Surrogate-model predictions

- HfO2 (Pca21), Ta on Hf's site next to interstitial Mn: surrogate HSE06 (remark: shallow levels aren't counted) trap level Et − Ev (3-/4-) 5.4 eV